Surrogate-model predictions

I4₁/a calcium tungstate (001) covered by Fm3̄m zirconium nitride (100) by ML-estimated r2SCAN+rVV10 (remark: this method failed a lab check: work of separation) → work of separation per unit area 1.31 J m-2
Immm CsS (101) covered by P4₂/mnm ruthenium dioxide (100) by ML-estimated r2SCAN+rVV10 (remark: this method failed a lab check: work of separation) → work of separation per unit area 0.52 J m-2
Fm3̄m lithium chloride (100) covered by Pm3̄m ScRh₃ (100) by ML-estimated r2SCAN+rVV10 (remark: this method failed a lab check: work of separation) → work of separation per unit area 0.7 J m-2
I4̄2d zinc tin phosphide (110) covered by Pnma La₂TiO₅ (100) by ML-estimated r2SCAN+rVV10 → work of separation per unit area 1.54 J m-2
Pnma lanthanum ferrite (110) covered by P4₂/mnm tantalum dioxide (101) by ML-estimated r2SCAN+rVV10 (remark: this method failed a lab check: work of separation) → work of separation per unit area 2.39 J m-2
P6₃/mmc molybdenum ditelluride (0001) covered by P4/mmm CuAu (110) by ML-estimated r2SCAN+rVV10 (remark: this method failed a lab check: work of separation) → work of separation per unit area 0.93 J m-2
Fm-3m HfN(100) on I4/mmm Ca4As2O(001) by ML-estimated r2SCAN+rVV10 (remark: this method failed a lab check: work of separation) → work of separation per unit area 0.87 J m-2
Cmcm Nb2B3(111) on Fm-3m TaC(100) by ML-estimated r2SCAN+rVV10 → work of separation per unit area 2.86 J m-2
Fm3̄m neodymium monotelluride (100) covered by Fd3̄m HfW₂ (110) by ML-estimated r2SCAN+rVV10 → work of separation per unit area 2.38 J m-2
C2/m scandium disilicate (010) covered by Pm3̄m ScPt (110) by ML-estimated r2SCAN+rVV10 (remark: this method failed a lab check: work of separation) → work of separation per unit area 1.56 J m-2
Fm3̄m rubidium chloride (100) covered by Fm3̄m yttrium nitride (100) by ML-estimated r2SCAN+rVV10 → work of separation per unit area 0.26 J m-2
P4/nmm lithium hydroxide (001) covered by P4/nmm SrTiN₂ (001) by ML-estimated r2SCAN+rVV10 → work of separation per unit area 0.77 J m-2
Fm3̄m neodymium monotelluride (100) covered by Pnnm platinum digermanide (110) by ML-estimated r2SCAN+rVV10 → work of separation per unit area 1.29 J m-2
iridium (111)/TaN-ended tantalum nitride (112̄1) (ε-TaN structure) interface by ML-estimated r2SCAN+rVV10 (remark: this method has passed no lab check, and failed one on pairs that react) → interface separation energy 3.79 J m-2
P63/mmc Mg(10-10) on Imma Zn2SnO4(101) [spinel (111)] by ML-estimated r2SCAN+rVV10 (remark: this method failed a lab check: work of separation) → work of separation per unit area 2.05 J m-2
C2/m cobalt monogermanide (001) covered by Pm3̄m SrHg (100) by ML-estimated r2SCAN+rVV10 → work of separation per unit area 2.28 J m-2
P4̄m2 Si₃Ge (110) [diamond structure (100)] covered by Amm2 barium titanate (100) by ML-estimated r2SCAN+rVV10 → work of separation per unit area 1.89 J m-2
Pnma Pt3Ge2(100) on P21/c HfO2(10-1) by ML-estimated r2SCAN+rVV10 (remark: this method failed a lab check: work of separation) → work of separation per unit area 1.13 J m-2
Pm3̄n V₃Sb (100) covered by P6₃/mmc hafnium (101̄1) by ML-estimated r2SCAN+rVV10 → work of separation per unit area 3.77 J m-2
P6₃/mmc CaIn₂P₂ (0001) covered by Fm3̄m yttrium dihydride (111) by ML-estimated r2SCAN+rVV10 (remark: this method failed a lab check: work of separation) → work of separation per unit area 1.51 J m-2
P2₁/c strontium metaniobate (010) covered by Pnma germanium selenide (001) by ML-estimated r2SCAN+rVV10 → work of separation per unit area 0.43 J m-2
P-3m1 PtSe2(0001) on P42/mnm MgF2(110) by ML-estimated r2SCAN+rVV10 (remark: this method failed a lab check: work of separation) → work of separation per unit area 0.25 J m-2
Pm3̄m MgPd (100) covered by Fm3̄m dirhodium phosphide (100) by ML-estimated r2SCAN+rVV10 → work of separation per unit area 3.31 J m-2
F4̄3m indium phosphide (111)B covered by P6/mmm tantalum diboride (0001) by ML-estimated r2SCAN+rVV10 (remark: this method failed a lab check: work of separation) → work of separation per unit area 3.65 J m-2
Fm-3m TaC(100) on C2/m Sr2Ru3O10(10-1) by ML-estimated r2SCAN+rVV10 → work of separation per unit area 2.79 J m-2
Fm-3m PaAs(100) on R-3m KLaTe2(10-11) by ML-estimated r2SCAN+rVV10 (remark: this method failed a lab check: work of separation) → work of separation per unit area 0.42 J m-2
I4₁md tantalum phosphide (101) covered by P6₃/mmc Ti₂GaC (101̄0) by ML-estimated r2SCAN+rVV10 → work of separation per unit area 2.29 J m-2
R3̄c LaCuO₃ (011̄2) covered by I4/mmm SrGa₄ (112) by ML-estimated r2SCAN+rVV10 → work of separation per unit area 3.48 J m-2
strontium (001)/calcium oxide (001) (rock salt structure) interface by ML-estimated r2SCAN+rVV10 (remark: this method failed a lab check: a work of adhesion's change between two substrates) → interface separation energy 0.35 J m-2
Pm-3m ScPt3(100) on Fm-3m NaBr(110) by ML-estimated r2SCAN+rVV10 (remark: this method failed a lab check: work of separation) → work of separation per unit area 0.68 J m-2
P6₃/mmc Ti₂AlC (0001) covered by Pm3̄m ruthenium aluminide (111) by ML-estimated r2SCAN+rVV10 → work of separation per unit area 5.04 J m-2
titanium (0001)/hafnium oxide (001) (baddeleyite structure) interface by ML-estimated r2SCAN+rVV10 (remark: this method failed a lab check: a work of adhesion's change between two substrates) → interface separation energy 3.02 J m-2